Learned estimates of DFT results for real and hypothetical materials (not calculations):

When In3Na7K28As7O33 [Pmn2_1] (carriers: holes) is calculated with ML-HSE06 with spin-orbit coupling where it matters, averaged at 300 K, over all directions, the mean hole mass in HSE06 is 8.5 mₑ.
When In0.1875Al0.125Ga0.6875P/Al0.9375Ga0.0625As on GaAs(001) is calculated with ML-HSE06 + spin-orbit coupling (remark: this method failed a lab check), the hole barrier from the first layer into the second is 0.09 eV.
We ran ML-r2SCAN+rVV10 with HSE06 band edges on Fm-3m ScSb(100) on Cmc21 Mg2PN3(100) (remark: this method failed a lab check) and found that its electron barrier is 3.27 eV.
When thorium digermanide [Cmcm] is calculated with ML-r2SCAN, the phonon-limited resistivity at 300 K is 37.6 μΩ cm.
When a-SiO2/a-HfO2 (oxide layer: 50% B + 50% Ti) is calculated with ML-r2SCAN (remark: a learned potential made the glass; this method failed a lab check; the HfO2 is largely crystalline), the threshold shift is -0.112 V.
When Mo2Y2O7 [C2/m] is calculated with ML-HSE06, on the structure from r2SCAN+U, the electronic permittivity is 5.20.
When In2Te2Se [Cc] is calculated with ML-r2SCAN and r2SCAN+rVV10, the electronic permittivity is 8.1.
We ran ML-HSE06 on NaSnClF2 [P21/m] and found that its predicted band gap is 4.39 eV.
We ran ML-HSE06 + spin-orbit coupling on the Mg0.0625Zn0.9375S–GaP0.125As0.875 heterointerface, pseudomorphic on ZnS(001) (remark: this method failed a lab check) and found that its electron barrier from the first layer into the second is -0.14 eV.
We ran ML-r2SCAN on amorphous silicon lanthanum oxynitride (La/(Si+La) = 0.14, N/(N+O) = 0.4) (remark: a learned potential made the glass) and found that its formation energy is -2.21 eV/atom.
We ran ML-r2SCAN on crystalline Zr3AlN4 on top of a-ZrO2, with 2 O/nm² at the interface (remark: a learned potential made the glass) and found that its unrelaxed work of separation is 4.53 J/m².
We ran ML-r2SCAN on a-SiO2/a-HfO2 (oxide layer: 75% Ca + 25% Ba) (remark: a learned potential made the glass; this method failed a lab check; the HfO2 is largely crystalline) and found that its threshold shift is -1.045 V.
When the dilute limit of Zn doping in magnesium [I4_1/amd] is calculated with ML-r2SCAN, the heat of solution from its element is 0.00 eV.
When a 1L WSe2 channel with an a-Si0.6In0.4O0.72N0.72 dielectric is calculated with ML-r2SCAN with hybrid band edges (remark: a learned potential made the glass; this method failed a lab check), the electron barrier is -0.19 eV.
When Co4SiO8 [F-43m] is calculated with ML-r2SCAN+U, the mean electron mass is 1.65 m_e.
We ran ML-r2SCAN+D3 on amorphous Te0.52Sb0.48 (remark: a learned potential made the glass) and found that its formation energy is 0.02 eV/atom.
When the Mo2ZnO7(100) surface [Pa-3] (from the bulk band edges) is calculated with ML-r2SCAN, the ionization energy is 9.16 eV.
We ran ML-r2SCAN+rVV10 on RuBiNi3Hf3F28 [P-1] and found that its hole mass is 14.0 m_e.
When TiAg2Se2S [Cmc2_1] is calculated with ML-r2SCAN and r2SCAN+rVV10, the electronic permittivity is 9.0.
We ran ML-r2SCAN on Zr3Ba on top of a-HfO2 (remark: a learned potential made the glass; this method failed a lab check) and found that its effective work function is 3.25 eV.
We ran ML-r2SCAN with HSE06 band edges on Mo3Si on 6H-SiC(0001) (remark: this method failed a lab check) and found that its electron barrier is 0.94 eV.
We ran ML-r2SCAN on Hf48Be15GeC16 [Fmm2] and found that its predicted band gap is 0.00 eV.
When amorphous Ge63S20Te17 is calculated with ML-r2SCAN with HSE06's shift (remark: a learned potential made the glass; this method failed a lab check), the predicted Tauc gap is 0.40 eV.
When amorphous Al80Y11Zr9 oxide is calculated with ML-r2SCAN (remark: a learned potential made the glass), the static dielectric constant is 10.9.
When CeNBr [P4/nmm] is calculated with ML-r2SCAN+rVV10, the hole mass is 1.51 m_e.
We ran ML-r2SCAN+U on VMg8S9 [P-3m1] and found that its energy of formation is -1.66 eV/atom.
We ran ML-HSE06 on Ac2PbI2 [R-3m] and found that its predicted band gap is 0.69 eV.
When Cs3NbF7 [Cm] is calculated with ML-r2SCAN and HSE06, the static permittivity is 7.5.
When the Al0.25In0.75As–AlSb0.875As0.125 heterointerface, pseudomorphic on InAs(001) is calculated with ML-HSE06 + spin-orbit coupling (remark: this method failed a lab check), the electron barrier from the first layer into the second is 1.04 eV.
When Sn3PrNa3Cl12 [Cmcm] is calculated with ML-r2SCAN and r2SCAN+rVV10, the static permittivity is 18.4.
We ran ML-r2SCAN with HSE06 band edges on P vacancy in InB3P4 [I-42m] (in the growth that favours it most) (remark: further charges may be stable) and found that its formation energy with Fermi level in mid gap is 2.87 eV.
We ran ML-r2SCAN on the K2Se2O7(110) surface [C2] and found that its ionization energy is 7.10 eV.